Surrogate-model predictions

According to ML-r2SCAN+rVV10, a film of Ti2AlN(0001) on ZrAl3(101) has a work of interfacial separation of 3.74 J m⁻².
At the ML-r2SCAN+rVV10 level, a film of ScS(100) on Mo5Si3(101) shows a work of interfacial separation of 2.05 J m⁻².
At the ML-r2SCAN+rVV10 level, I4/mmm WSi2(001) on Pm-3n Nb3Au(100) shows a work of interfacial separation of 4.25 J m⁻².
At the ML-r2SCAN+rVV10 level, R-3m Bi3Se4(0001) on Imm2 Cu2GeTe3(101) shows a work of interfacial separation of 0.55 J m⁻².
According to ML-r2SCAN+rVV10, a film of BaGeF6(10-10) on K2SnCl6(100) has a work of interfacial separation of 0.47 J m⁻².
At the ML-r2SCAN+rVV10 level, a film of TaP(101) on ScNiSb(110) (remark: this method failed a lab check: work of separation) shows a work of interfacial separation of 2.79 J m⁻².
According to ML-r2SCAN+rVV10, a film of Ag(110) on Ge(100) (remark: this method failed a lab check: work of separation) has a work of interfacial separation of 1.78 J m⁻².
At the ML-r2SCAN+rVV10 level, a film of YMg(100) on PdGa(100) shows a work of interfacial separation of 2.77 J m⁻².
At the ML-r2SCAN+rVV10 level, Fm-3m LaSb(100) on P-4m2 InGaAs2(100) [zincblende (110)] (remark: this method failed a lab check: work of separation) shows a work of interfacial separation of 0.71 J m⁻².
According to ML-r2SCAN+rVV10, a film of TiSi(210) on LiCl(100) (remark: this method failed a lab check: work of separation) has a work of interfacial separation of 0.49 J m⁻².
At the ML-r2SCAN+rVV10 level, a film of Cr3C2(100) on MoP(0001) shows a work of interfacial separation of 5.35 J m⁻².
At the ML-r2SCAN+rVV10 level, P63/mmc Zn(10-10) on I4/mmm Ba2ZnN2(110) (remark: this method failed a lab check: work of separation) shows a work of interfacial separation of 1.23 J m⁻².